Crystal	Functional	Remark	V_t shift [V]
amorphous SiO₂/HfO₂ stack with an oxide layer whose cations are 75% ytterbium and 25% zirconium	ML-r2SCAN	a learned potential made the glass; this method failed a lab check; the HfO2 is largely crystalline	-0.199
amorphous SiO₂/HfO₂ gate stack with 3.6×10¹⁴ cations/cm² in its 50% Nb–50% Y oxide dipole layer	ML-r2SCAN	a learned potential made the glass; this method failed a lab check; the HfO2 is largely crystalline	-0.198